Machine-learning estimates, not calculations

Q: What does ML-estimated HSE06 hybrid DFT give for Mn migration by the interstitial mechanism in HfO2 (Pca21) (polar orthorhombic, charge +2)?
A: The migration barrier is 2.86 eV.

Task: estimate the ML-estimated r2SCAN meta-GGA result for Br diffusing interstitially in cuprite copper(I) oxide (q=+1).
Answer: migration barrier 0.35 eV